A fitted model's guesses

Calculations on tellurium in ruthenium at 450 K with ML-r2SCAN yield a ΔG$_{seg}$ at grain boundaries of -1.0 eV.
With ML-r²SCAN+rVV10 with HSE06 band edges, we obtain for the ThO$_{2}$(110)/Ru(0001) interface a Schottky barrier to the conduction band of 3.1 eV.
With ML-r2SCAN, we obtain for Sc$_{4}$Al$_{6}$Ni$_{3}$ (P2/m, no. 10) a predicted electronic band gap of 0.0 eV.
Calculations on monolayer SnS contacted by CoSi$_{2}$(111) with ML-r²SCAN+rVV10 with HSE06 band edges (remark: this method failed a lab check) yield a Schottky barrier to the conduction band of 1.3 eV.
Calculations on RaSb$_{2}$O$_{6}$ (P-31m, no. 162) with ML-r2SCAN yield an effective mass of electrons of 0.4 m₀.
Calculations on melt-quenched amorphous GeTeSeS (atomic ratio Ge:Te:Se:S = 32:10:34:24) with ML-r²SCAN+rVV10 (remark: a learned potential made the glass) yield a ΔE$_{f}$ of -0.2 eV atom⁻¹.
Calculations on SrIr$_{3}$ (I4/mmm, no. 139) with ML-r2SCAN (remark: without LO-TO splitting) yield a top zone-centre optical mode of 218 cm^-1.
Calculations on SrTa2F11 (Ibam) with ML-r2SCAN yield a formation energy per atom of -3.6 eV atom⁻¹.
With ML-r2SCAN, we obtain for Ni/Ge site exchange in Ni$_{6}$Ge$_{2}$As (P-62m, no. 189) (charge: 0) a total energy change on exchanging the positions of two nearby atoms of 1.9 eV.
With an ML model of a dielectric-dependent hybrid+SOC, we obtain for CaSn0.5Ti0.5O3/LaAl0.75Sc0.25O3 on Ba0.5Pb0.5TiO3(001) (remark: this method failed a lab check) a conduction band step from CaSn$_{0.5}$Ti$_{0.5}$O$_{3}$ to LaAl$_{0.75}$Sc$_{0.25}$O$_{3}$ of 1.2 eV.
Calculations on ScAg$_{2}$SbPd (Pc, no. 7) with ML-PBEsol yield a modulus of elasticity in shear of 33 GPa.
With ML-HSE06, we obtain for a Hg self-interstitial (Hg$_\text{i}$) in HgZnSe$_{2}$ (Cm, no. 8) (remark: further charges may be stable) a charge-state transition level (0/+) referenced to the VBM of 0.9 eV.